Machine-learning estimates, not calculations

{"compound": "Fd-3m Pd13Te3(100) on P4/mmm MnPt(001)", "method": "estimated r2SCAN+rVV10", "ideal work of separation (W_sep) [J/m2]": 3.62}